Rough figures, taken from calculations and perturbed at random.

Next is a Σ3(111) grain boundary in Ir with Si for its roomy atom, in a 3-fold cell, where approximate DFT-r2SCAN puts the energy of segregation per defect at about 0.02 eV.
According to approximate r2SCAN+rVV10 with HSE06 band edges, the valence band step from ZrSiO4 to TiO2 for P42/mnm TiO2(110) on I41/amd ZrSiO4(100) equals about 1.44 eV.
The approximate DFT-HSE06 prediction for the binding energy E_b for Ca_Zr (q = -2) + V_O (q = +1) ⇌ (Ca_Zr-V_O) (q = -1) (> 0 is attractive) of a Ca–vacancy defect pair (Ca_Zr–V_O) in baddeleyite (zirconia) is 0.7 eV.
The charge-state transition level (-3/-1) referenced to the VBM for a Li–H defect pair (Li_Al–H_i) in aluminum nitride, according to approximate DFT-HSE06, is about 4.48 eV.
For the binding energy E_b for neutral pair from neutral constituents (> 0 is attractive) for Ca on Ga's site next to In on Ga's site in beta-Ga2O3 (C2/m), the approximate DFT-HSE06 value is 0.36 eV.
Approximate DFT-HSE06 | a B–Be defect pair (B_Al–Be_Al) in aluminum nitride | binding energy E_b for neutral pair from neutral constituents (> 0 is attractive) | 0.7 eV
We report the approximate DFT-r2SCAN segregation energy at the most favourable site for rhodium containing dissolved nickel at 450 kelvin as -0.21 eV.
When the Se dopant occupying Si site 2 in plane 2 of an amorphous Ti0.50Si0.50 contact to Si (2 Ti and 3 Si nearest neighbors, sample 14) is treated with approximate r2SCAN (VASP, relaxed, force limit: 0.015, k points: 3), the electron SBH shift is 0.23 eV.
With approximate DFT-HSE06, the ΔE_seg (bulk Ge → interface) for Cu_i at the GaAs/Ge(001) heterointerface (areal density 1.55 × 10¹⁴ cm⁻²) (remark: another sort of site lies lower) is about -0.08 eV.
Checked the approximate DFT-HSE06 binding energy E_b for neutral pair from neutral constituents (> 0 is attractive) for a Zr–H defect pair (Zr_Hf–H_i) in monoclinic hafnium oxide (P21/c) and got about -0.34 eV.
Approximate r2SCAN+rVV10 puts the rigid work of separation for single-layer h-BN contacted by Ni(100) at about 0.8 J m-2.
According to approximate DFT-HSE06, the binding energy E_b for Y_Zr (q = -1) + H_i (q = -1) ⇌ (Y_Zr-H_i) (q = -2) (> 0 is attractive) for an Y–H defect pair (Y_Zr–H_i) in ordered Hf0.5Zr0.5O2 (Pc, alloy in an ordered configuration) equals 0.1 eV.
This section concerns Ru migration by the interstitial mechanism in AlAs (F-43m, zinc-blende, charge +2) (remark: At the highest saddle the closed shell isn't the lowest electronic state; If the spin changes on the way, to 2 unpaired electrons, the barrier in r2SCAN in the smaller cell could be as low as 2.23 eV; If the spin changes on the way, to 4 unpaired electrons, the barrier in r2SCAN could be as low as 2.14 eV; If the spin changes on the way, to 4 unpaired electrons, the barrier in HSE06 could be as low as 2.14 eV), whose migration energy (E_m) for three-dimensional transport in approximate DFT-HSE06 is about 2.01 eV.
The approximate DFT-r2SCAN value of the energy at the top of the highest solute-atom jump for vacancy-mediated Ti diffusion on the Cu sublattice in copper is about 0.42 eV.
System: a Nb–vacancy defect pair (Nb_Sn–V_Sn) in rutile tin dioxide (remark: Nb_Sn–v_Sn(+1) can rearrange into a lower defect; the host may rearrange around Nb_Sn–v_Sn(+1); Nb_Sn–v_Sn can rearrange into a lower defect; v_Sn(0) can rearrange into a lower defect; the host may rearrange around v_Sn(0); v_Sn can rearrange into a lower defect); functional: approximate DFT-HSE06; binding energy E_b for E_F at the VBM (> 0 is attractive): about 1.7 eV.
Note on a N–vacancy defect pair (N_O–V_O) in monoclinic zirconia: metastable charge-state transition level (+1/+2) referenced to the VBM with approximate DFT-r2SCAN is 0.38 eV.
